Estimates, from a fitted model

For each compound: ML-estimated smallest direct gap [electron volts]; ML-estimated atomic volume Ω [Å³]; ML-estimated band-gap energy [eV]; ML-estimated Debye temperature θ_D [K]; ML-estimated enthalpy of formation from the elements [eV/atom]
FeLaS$_{3}$: 0.92 20.6 0.58 290 -1.6
HgRb$_{6}$Se$_{4}$: 2.28 37.3 2.1 130 -1.2
MoFeS4: 1.09 19.65 1.1 280 -0.60
BiNaCs$_{2}$Br$_{6}$: 3.47 37.1 2.6 140 -1.5
Sn$_{0.98}$In$_{0.02}$S: 1.28 24.6 1.1 220 -0.52
CeFeS3: 0.77 20.1 0.71 300 -1.5
CaSi6N9: 5.15 11.23 4.5 820 -1.3
Ti$_{2}$Ba$_{5}$Sb$_{6}$: 0.65 36.5 0.36 180 -1.0
TlSmBa$_{2}$Te$_{5}$: 0.99 36.4 1.0 150 -1.4
Cs2AgBi0.61As0.39Br6: 2.43 35.4 2.2 140 -1.2
Ba$_{0.88}$Sr$_{0.12}$ZrO$_{3}$: 4.92 14.70 4.9 530 -3.7
K$_{1.25}$In$_{3.75}$CuS$_{8}$: 2.10 23.8 1.8 230 -0.8
CsAgZrS3: 1.95 25.3 1.8 210 -1.4
GaCd$_{9}$Sb$_{6}$P: 0.44 28.1 0.41 170 -0.12
Co$_{0.37}$Sn$_{0.63}$O$_{2}$: 1.70 11.00 1.6 510 -1.6
Rb$_{2}$TeC$_{2}$: 3.14 30.0 3.0 160 -0.28
TlNb$_{2}$PS$_{10}$: 2.10 24.2 1.7 210 -0.66
PrK$_{3}$Se$_{2}$: 1.67 35.3 1.3 180 -1.3
Si$_{0.068}$Ge$_{0.916}$Sn$_{0.0128}$Sb$_{0.0032}$: 0.83 22.7 0.70 350 -0.01
Fe$_{2}$S$_{3}$ (R-3c): 0.87 15.40 0.66 430 -0.54
CoLiBr$_{3}$O$_{9}$: 3.52 13.99 3.5 290 -0.43
Hg$_{2}$Al$_{2}$Se$_{5}$: 1.58 25.5 1.8 180 -0.69
AgK$_{2}$Br$_{3}$: 4.68 31.5 4.1 160 -1.5
TiLa$_{4}$CaC$_{6}$N$_{14}$: 3.29 14.09 2.9 390 -0.9